Estimates for ideal, clean interfaces

Calculations on the PdHg(111)/Bi$_{4}$Te$_{3}$(10$\bar{1}$4) interface with surrogate r²SCAN+rVV10 (remark: this method failed a lab check: work of separation) yield a work of separation of 1.6 J/m².

With surrogate r²SCAN+rVV10, we obtain for the ScB$_{12}$(110)/ZrGe(010) interface a work of separation of 3.35 J/m².

With surrogate r²SCAN+rVV10, we obtain for the MgAu(110)/ZrSe$_{3}$(001) interface (remark: this method failed a lab check: work of separation) a work of separation of 0.97 J/m².

With surrogate r²SCAN+rVV10, we obtain for the CaGeN$_{2}$(110)/Ba$_{2}$NF(01$\bar{1}$2) interface a work of separation of 0.81 J/m².

Calculations on P63mc MgTe(10-10) on Pbca ZnSb(001) with surrogate r²SCAN+rVV10 yield a work of separation of 0.28 J/m².

Calculations on the WB(001)/IrGe$_{4}$(10$\bar{1}$0) interface with surrogate r²SCAN+rVV10 yield a work of separation of 2.64 J/m².

Calculations on the TiW(110) [bcc (110)]/CdF$_{2}$(110) interface with surrogate r²SCAN+rVV10 (remark: this method failed a lab check: work of separation) yield a work of separation of 2.5 J/m².

With surrogate r²SCAN+rVV10, we obtain for the CaS(100)/Cu$_{3}$TaS$_{4}$(100) interface a work of separation of 0.9 J/m².